Surrogate-model predictions

rhombohedral MoB₂(10-11) on monoclinic Ni₃Sn₄(20-1) was studied in ML-r2SCAN+rVV10, where its ideal work of separation equals 3.19 J m⁻².
Within ML-r2SCAN+rVV10, fcc Ni(100) on CdSb-type ZnAs(100) (remark: this method failed a lab check: work of separation) is found to have an ideal work of separation of 2.71 J m⁻².
Within ML-r2SCAN+rVV10, tetragonal LaOF(101) on rhombohedral Bi₂Se₃(0001) is found to have an ideal work of separation of 0.38 J m⁻².
cubic TaC(100) on rhombohedral CaGa₂As₂(11-20) was studied in ML-r2SCAN+rVV10 (remark: this method failed a lab check: work of separation), where its ideal work of separation equals 1.12 J m⁻².
Within ML-r2SCAN+rVV10, δ-NbN(100) on rock-salt CdO(100) (remark: this method failed a lab check: work of separation) is found to have an ideal work of separation of 1.53 J m⁻².
Within ML-r2SCAN+rVV10, Pm-3m TmIn3(111) on I-42d CuInTe2(103) (remark: this method failed a lab check: work of separation) is found to have an ideal work of separation of 1.11 J m⁻².
Within ML-r2SCAN+rVV10, fcc Rh(110) on tetragonal NbPd₃(112) is found to have an ideal work of separation of 4.35 J m⁻².
Within ML-r2SCAN+rVV10, monoclinic HfTe₃(001) on orthorhombic FeAl₃Si₂(001) is found to have an ideal work of separation of 1.04 J m⁻².
Within ML-r2SCAN+rVV10, hexagonal PtSn(10-10) on tetragonal Bi₂O₂Se(112) (remark: this method failed a lab check: work of separation) is found to have an ideal work of separation of 1.08 J m⁻².
Within ML-r2SCAN+rVV10, cubic RhSi(111) on cubic Xe(111) (remark: this method failed a lab check: work of separation) is found to have an ideal work of separation of 0.3 J m⁻².
Within ML-r2SCAN+rVV10, Cmcm CaPtO3(110) on R-3c LaAlO3(10-14) is found to have an ideal work of separation of 3.75 J m⁻².
Within ML-r2SCAN+rVV10, P63/mmc BN(0001) on F-43m YNiSb(110) is found to have an ideal work of separation of 0.42 J m⁻².
tetragonal AgGaS₂(101) on monoclinic LaVO₄(011) was studied in ML-r2SCAN+rVV10, where its ideal work of separation equals 0.6 J m⁻².
P-6m2 MoP(10-10) on P63/mmc Mg(0001) was studied in ML-r2SCAN+rVV10, where its ideal work of separation equals 2.11 J m⁻².
monoclinic HfZrO₄(10-2) [ferroelectric hafnia (210)] on rhombohedral MgTiO₃(01-12) was studied in ML-r2SCAN+rVV10, where its ideal work of separation equals 2.11 J m⁻².
trigonal Ta₂C(0001) on cubic DyH₂(111) was studied in ML-r2SCAN+rVV10, where its ideal work of separation equals 2.58 J m⁻².